Surrogate-model predictions

Compound  Theory  Remark  Interfacial work of separation [J m-2]
rhombohedral RbLuS2(0001)/cubic BeS(111)B  estimated r²SCAN+rVV10  -  0.28
cubic CaS(100)/hexagonal InGaO3(0001)  estimated r²SCAN+rVV10  -  0.76
cubic YSe(100)/tetragonal AgAlSe2(101)  estimated r²SCAN+rVV10  this method failed a lab check: work of separation  0.88
B2 VTc(110)/tetragonal Zr3Ge(100)  estimated r²SCAN+rVV10  -  3.88
tetragonal TaP(103)/monoclinic TiO(001)  estimated r²SCAN+rVV10  -  2.37
Pnma Nb2C(100) on Cmcm V2B3(010)  estimated r²SCAN+rVV10  -  4.78
tetragonal Sr4As2O(001)/cubic RuGe(100)  estimated r²SCAN+rVV10  -  2.02
Hf(0001) on MoC(10−11) (tungsten carbide structure)  estimated r²SCAN+rVV10  this method has passed no lab check, and failed one on pairs that react  4.57
R-3 CaPdF6(01-12) on Fdd2 Ag2O3(010)  estimated r²SCAN+rVV10  -  0.82
R-3m PtCoO2(0001) on P4/nmm HfSiS(001)  estimated r²SCAN+rVV10  -  3.21
orthorhombic Li2PdO2(011)/orthorhombic BaZnOS(001)  estimated r²SCAN+rVV10  -  0.36
cubic AgCl(100)/rhombohedral SbI3(0001)  estimated r²SCAN+rVV10  -  0.37
orthorhombic NiGe(101)/face-centered cubic Ag(111)  estimated r²SCAN+rVV10  -  2.06
cubic Co2MnGa(110)/cubic LaPd3(100)  estimated r²SCAN+rVV10  -  3.64
orthorhombic Li2PdO2(001)/orthorhombic Ca2Ge(100)  estimated r²SCAN+rVV10  -  1.17
orthorhombic TiGe2(010)/β′-TaRu(110)  estimated r²SCAN+rVV10  -  3.52
monoclinic TaSb2(10-1)/cubic ZrRh3(111)  estimated r²SCAN+rVV10  -  2.59
cubic Ta3Al2C(100)/cubic CaO(100)  estimated r²SCAN+rVV10  this method failed a lab check: work of separation  1.6
monoclinic Pd7Se2(10-1)/B20 PdGa(100)  estimated r²SCAN+rVV10  -  2.77
tetragonal Ti2N(110)/hexagonal Sr(0001)  estimated r²SCAN+rVV10  -  1.56
Sb(0001) on top of PtSi(011) (MnP type)  estimated r²SCAN+rVV10  this method has passed no lab check, and failed one on pairs that react  0.88
bcc Mo(110)/orthorhombic CaNb2O4(010)  estimated r²SCAN+rVV10  this method failed a lab check: work of separation  1.37
tetragonal Zr3Ge(100)/SiO2(001) [P41212]  estimated r²SCAN+rVV10  this method failed a lab check: work of separation  2.66
half-Heusler VFeSb(110)/cubic BAs(110)  estimated r²SCAN+rVV10  -  2.2
P63/mmc Ta2AlC(0001) on C2/m NbTe2(20-1)  estimated r²SCAN+rVV10  -  2.04
hexagonal Ru(10-11)/hexagonal HfB2(10-11)  estimated r²SCAN+rVV10  -  5.04
R-3m Bi4Se3(0001) on P63/mmc Co(10-10)  estimated r²SCAN+rVV10  -  1.63
cubic Ba3SnO(100)/cubic Laves phase NdPt2(100)  estimated r²SCAN+rVV10  -  2.38
Ir(001) on top of Ga2O3(0001) (corundum structure)  estimated r²SCAN+rVV10  this method failed a lab check: a work of adhesion's change between two substrates  1.39
Fd-3m TiW(110) [bcc (110)] on Imm2 Cu2SnTe3(121)  estimated r²SCAN+rVV10  -  2.57
hexagonal NdGa2(10-12)/trigonal CaMg2Sb2(0001)  estimated r²SCAN+rVV10  this method failed a lab check: work of separation  1.41
Fm-3m Fe3Al(111) on P63/mmc Lu(0001)  estimated r²SCAN+rVV10  -  3.49